Approximate values from a learned model for possibly hypothetical materials (not calculations)

ML-r2SCAN+U+rVV10 run on LiTl2TaBr6 [P-1] finished: average electron effective mass = 2.29 m_e
ML-r2SCAN run on Pr2SiO4(CN2) [P-1] finished: average electron effective mass = 2.13 m_e
ML-r2SCAN+rVV10 run on Sr2Ag2US6 [Pmm2] finished: average electron effective mass = 12.3 m_e
ML-r2SCAN run on Ba5Mn2Si3N10 [P43] finished: average electron effective mass = 5.1 m_e
ML-r2SCAN run on Sr2Sc2Se5 [C2/c] finished: average electron effective mass = 0.96 m_e
ML-r2SCAN run on GaScO3 [Pna21] finished: average electron effective mass = 0.47 m_e
ML-r2SCAN run on SrZnF4 [Cmcm] finished: average electron effective mass = 0.55 m_e
ML-r2SCAN run on CsMgBe3F9 [P-6c2] finished: average electron effective mass = 0.60 m_e
ML-r2SCAN run on H12C15S13N24 [Cmce] finished: average electron effective mass = 8.6 m_e
ML-r2SCAN+U run on Rb2Na12V8Cu18O31 [Cc] finished: average electron effective mass = 4.9 m_e
ML-r2SCAN+U run on Cs2VCl5F [P-1] finished: average electron effective mass = 14.3 m_e
ML-r2SCAN run on RbSr2RuO5 [Immm] finished: average electron effective mass = 3.9 m_e